# ML estimates (not first-principles results)

[ML-r²SCAN] Y₈Si₄Ni₂₁B₄Pd₃ (R3̄m): lowest plasma frequency = 1.76 eV
[ML-r²SCAN] MoZn₄Ir (F4̄3m): daylight through a 10 nm film = 15.9 %
[ML-HSE06] RaSn(BO₃)₂ (R3̄): predicted band gap with spin-orbit coupling = 5.46 eV
[ML-r2SCAN with HSE06 band edges] RhPb₂ in contact with InGaAs₂(001) (remark: this method failed a lab check): hole barrier = 0.49 eV